Estimates from a network trained on simulations:

| Formula | Symmetry | Theory | Result |
|---|---|---|---|
| monoclinic Na4MgTeO6 | C2, No. 5 | ML-r²SCAN shifted to the HSE06 gap | Abbe number Vd 43.4 |
| triclinic CaCrF6 | P-1, No. 2 | ML-r²SCAN shifted to the HSE06 gap | absorption threshold for vertical transitions at α = 1 μm⁻¹ 3.22 eV |